crystal & symmetry & theory & elastic stiffness constant C33 [GPa] \\
\hline
BaAu₂Si₂ & Fddd & ML-r2SCAN meta-GGA & 113 \\
La₃Ni₂P₂Mn₃ & I4/mmm & ML-r2SCAN meta-GGA & 107 \\
WRh₄Ir & Cmmm & ML-r2SCAN meta-GGA & 492 \\
SrScSe₃ & C2/m & ML-r2SCAN+rVV10 & 74 \\
SnOS & P4/nmm & ML-r2SCAN meta-GGA & 113 \\
Sr₄OF₆ & P4₂/nmc & ML-r2SCAN meta-GGA & 105 \\
HfVPt₆ & P4/mmm & ML-r2SCAN meta-GGA & 365 \\
TaMoPt4 & Cm & ML-r2SCAN+rVV10 & 479 \\
RbSrAl5O9 & P21/c & ML-r2SCAN meta-GGA & 150 \\
Ag4Rh2PdCo & R-3m & ML-r2SCAN meta-GGA & 232 \\
NbGa₂Sn & Ama2 & ML-r2SCAN meta-GGA & 204 \\
La₂NiZn₂ & C2/m & ML-r2SCAN meta-GGA & 74 \\
Y4Sc4Zn3Cu3Ni4 & Cmmm & ML-r2SCAN meta-GGA & 121 \\
TmRe₃O₁₂ & Aem2 & ML-r2SCAN meta-GGA & 53 \\
Ca₆Y₄GaCo₄Pt₆ & Cm & ML-r2SCAN meta-GGA & 109 \\
Cu2WS4 & I-42m & ML-r2SCAN+rVV10 & 27 \\